- Tl (0001) coating on rock salt-type NaCl (001): ML-r²SCAN+rVV10 (remark: this method failed a lab check) interface separation energy 0.3 J/m²
- Fe (110) coating on tungsten carbide-type MoC (10−10): ML-r²SCAN+rVV10 (remark: this method failed a lab check) interface separation energy 5.3 J/m²
- Bi (0001) coating on K2NiF4-type Sr2TiO4 (001): ML-r²SCAN+rVV10 (remark: this method failed a lab check) interface separation energy 0.4 J/m²
- CoAl (110) coating on rock salt-type BaO (001): ML-r²SCAN+rVV10 (remark: this method failed a lab check) interface separation energy 0.9 J/m²
- K (110) coating on rhombohedral trifluoride-type AlF3 (11−20): ML-r²SCAN+rVV10 (remark: this method failed a lab check) interface separation energy 0.5 J/m²
- Ni (111) coating on C-terminated ζ-Fe2N-type W2C (110): ML-r²SCAN+rVV10 (remark: this method failed a lab check) interface separation energy 3.7 J/m²
- CuPd(110) on ZrN(001) (rock salt structure): ML-r²SCAN+rVV10 (remark: this method failed a lab check) interface separation energy 3.0 J/m²
- Pd (001) coating on Al-terminated 211 MAX-type Ti2AlN (0001): ML-r²SCAN+rVV10 (remark: this method failed a lab check) interface separation energy 4.9 J/m²
- Ni (001) coating on rock salt-type TaC (001): ML-r²SCAN+rVV10 (remark: this method failed a lab check) interface separation energy 3.6 J/m²
- Sn(100) on Zr-ended SrZrO3(010) (orthorhombic perovskite structure): ML-r²SCAN+rVV10 (remark: this method failed a lab check) interface separation energy 0.7 J/m²
- Ir (111) coating on tugarinovite-type WO2 (100): ML-r²SCAN+rVV10 (remark: this method failed a lab check) interface separation energy 2.2 J/m²
- La (111) coating on ilmenite-type MgTiO3 (0001): ML-r²SCAN+rVV10 (remark: this method failed a lab check) interface separation energy 2.0 J/m²
- Nb (110) coating on Ti-terminated 312 MAX-type Ti3SiC2 (0001): ML-r²SCAN+rVV10 (remark: this method failed a lab check) interface separation energy 4.5 J/m²
- Sb (0001) coating on bismite-type Bi2O3 (010): ML-r²SCAN+rVV10 (remark: this method failed a lab check) interface separation energy 0.3 J/m²
- Cr(110) on MgWO4(010) (wolframite structure): ML-r²SCAN+rVV10 (remark: this method failed a lab check) interface separation energy 1.3 J/m²
- Al (111) coating on rock salt-type CaO (001): ML-r²SCAN+rVV10 (remark: this method failed a lab check) interface separation energy 0.8 J/m²